Estimated by a model fitted to DFT

{"formula": "Pt(001) in contact with TiC(110) (rock salt type)", "xc": "ML-predicted r2SCAN+rVV10", "remark": "this method has passed no lab check, and failed one on pairs that react", "work of separation W_sep [J m⁻²]": 4.94}
{"formula": "HgCdTe2(100) [zincblende (110)]/TiCoSb(110) interface", "xc": "ML-predicted r2SCAN+rVV10", "work of separation W_sep [J m⁻²]": 1.41}
{"formula": "ZrTe2(0001)/SrZn2P2(0001) interface", "xc": "ML-predicted r2SCAN+rVV10", "remark": "this method failed a lab check: work of separation", "work of separation W_sep [J m⁻²]": 0.59}
{"formula": "RuO2(110)/NiB(110) interface", "xc": "ML-predicted r2SCAN+rVV10", "work of separation W_sep [J m⁻²]": 2.12}
{"formula": "HfSiS(001)/NiMnSb(111) interface", "xc": "ML-predicted r2SCAN+rVV10", "work of separation W_sep [J m⁻²]": 1.34}
{"formula": "LaNi2(100)/TaC(100) interface", "xc": "ML-predicted r2SCAN+rVV10", "work of separation W_sep [J m⁻²]": 2.55}
{"formula": "AlGaN2(110) [wurtzite (10-10)]/MgO(100) interface", "xc": "ML-predicted r2SCAN+rVV10", "work of separation W_sep [J m⁻²]": 1.06}
{"formula": "Pnma YScO3(100) on P42/m PdS(101)", "xc": "ML-predicted r2SCAN+rVV10", "work of separation W_sep [J m⁻²]": 1.18}
{"formula": "Ag(001) in contact with WSi-terminated W5Si3(110) (W5Si3 type)", "xc": "ML-predicted r2SCAN+rVV10", "remark": "this method has passed no lab check, and failed one on pairs that react", "work of separation W_sep [J m⁻²]": 2.77}
{"formula": "Mo(100)/Cs2ZrCl6(100) interface", "xc": "ML-predicted r2SCAN+rVV10", "remark": "this method failed a lab check: work of separation", "work of separation W_sep [J m⁻²]": 0.38}
{"formula": "P6/mmm LaCu2(10-11) on Fm-3m TaC(100)", "xc": "ML-predicted r2SCAN+rVV10", "work of separation W_sep [J m⁻²]": 2.05}
{"formula": "P-3m1 HfS2(0001) on Pnma BaCO3(001)", "xc": "ML-predicted r2SCAN+rVV10", "work of separation W_sep [J m⁻²]": 0.29}